Estimated by a model fitted to DFT

ML-predicted HSE06 run on diamond, Pd-on-C substitution paired with Si at a site normally held by C at nearest-neighbour distance finished: binding energy of the pair in charge state 0 = -0.29 eV
surrogate r2SCAN run on Ta [Im-3m], sulfur hopping via vacancies, bcc, on Ta's site, paired with a vacancy of Ta finished: long-range migration barrier = 1.09 eV
estimated HSE06 run on diamond cubic Si [Fd-3m], interstitial Na beside As substituting for Si (remark: shallow levels aren't counted) finished: transition level below conduction band (+2/0) = 0.27 eV
ML-predicted HSE06 run on bixbyite In2O3 [Ia-3], complex of beryllium substituting for indium and a fluorine atom at an interstitial site (remark: shallow levels aren't counted) finished: location of ε(-1/-2) above the valence band edge = 1.95 eV
ML-HSE06 run on cubic GaP, one Ni atom in an interstitial position immediately neighbouring one S atom in place of a host P atom finished: pair binding energy for a Fermi level at the valence band's top = -0.56 eV
estimated HSE06 run on sinoite (Si2N2O), C on the Si sublattice in the first coordination shell of Nb substituting for Si finished: stabilization energy of the pair in C_Si(-1) + Nb_Si(-1) → C_Si–Nb_Si(-2) = 0.83 eV
estimated HSE06 run on zinc-blende AlAs, F_As-Li_Al complex finished: binding energy (Fermi level at mid-gap) = 2.5 eV
ML-predicted HSE06 run on Hf0.5Zr0.5O2 in hafnia's polar orthorhombic form, with Hf and Zr in alternate (001) planes, B in place of one Hf atom next to substitutional Ti on the Hf sublattice (remark: shallow levels aren't counted) finished: ε(+2/+1) referenced to the valence band edge = 0.61 eV
ML-predicted HSE06 run on InGaZnO4 [P2/m], Na_Zn-F_i complex, an ordered alloy finished: binding energy, neutral complex from neutral partners = 1.13 eV
estimated HSE06 run on hexagonal La2O3, single Zn atom replacing La with a single Be atom replacing La as its nearest neighbour finished: complex binding energy for total charge 0 = 0.82 eV
ML-predicted HSE06 run on In0.5Ga0.5As, with In and Ga in alternate (001) planes (the real alloy is mostly random), F on As's site next to Zr on Ga's site finished: reaction energy gain for F_As(0) + Zr_Ga(+1) → F_As–Zr_Ga(+1) = 0.76 eV
ML-estimated HSE06 run on 2H-WS2, F_S-N_S pair (remark: shallow levels aren't counted) finished: transition level below conduction band (0/-1) = 0.25 eV